Estimated by a model fitted to DFT

Crystal & Theory & Remark & Work of separation [J/m²] \\
\hline
thallium(0001)–bismuth oxychloride (001) interface & estimated r2SCAN+rVV10 & this method failed a lab check: a work of adhesion's change between two substrates & 0.42 \\
tin(100) covered by molybdenum phosphide (0001) & estimated r2SCAN+rVV10 & - & 4.01 \\
P-4m2 InGaSb2(001) [zincblende (100)] on F-43m ScAuSn(100) & estimated r2SCAN+rVV10 & - & 1.99 \\
t-HfO$_{2}$(101) covered by NdGa$_{2}$(0001) & estimated r2SCAN+rVV10 & this method failed a lab check: work of separation & 1.68 \\
Fm-3m Ag(100) on Pnma PbBr2(001) & estimated r2SCAN+rVV10 & this method failed a lab check: work of separation & 0.57 \\
Au(001) on Ni2Si(100) (Co2Si structure) & estimated r2SCAN+rVV10 & this method has passed no lab check, and failed one on pairs that react & 2.68 \\
ditantalum nitride (10$\bar{1}$0) covered by HfMo$_{2}$(110) & estimated r2SCAN+rVV10 & - & 4.6 \\
rhenium(0001) covered by V$_{6}$Si$_{5}$(010) & estimated r2SCAN+rVV10 & - & 4.94 \\
Zr$_{2}$InN(0001) covered by rhodium silicide (111) & estimated r2SCAN+rVV10 & - & 4.96 \\
strontium stannate (001) covered by bismuth indate (100) & estimated r2SCAN+rVV10 & - & 2.52 \\
titanium nitride (100) covered by thulium(10$\bar{1}$0) & estimated r2SCAN+rVV10 & - & 2.41 \\
zinc telluride (100) covered by copper(111) & estimated r2SCAN+rVV10 & this method failed a lab check: work of separation & 1.18 \\